Machine-learning estimates, not calculations

surrogate r2SCAN+rVV10 gives a ZrB₂ (0001) (P6/mmm)/Tm₂O₂S (0001) (P3̄m1) stack (remark: this method failed a lab check: work of separation) a work of separation (WoS) of 2.82 J m-2.

surrogate r2SCAN+rVV10 gives Fm-3m LaMg3(100) on P63/mcm Hf5Si3(10-10) a work of separation (WoS) of 2.46 J m-2.

surrogate r2SCAN+rVV10 gives Pmmn Cu3Ge(100) on P42/n Zr3Ge(100) a work of separation (WoS) of 3.15 J m-2.

surrogate r2SCAN+rVV10 predicts that a MoTe₂ (001) (P2₁/m)/BAs (110) (F4̄3m) stack (remark: this method failed a lab check: work of separation) has a work of separation (WoS) of 0.28 J m-2.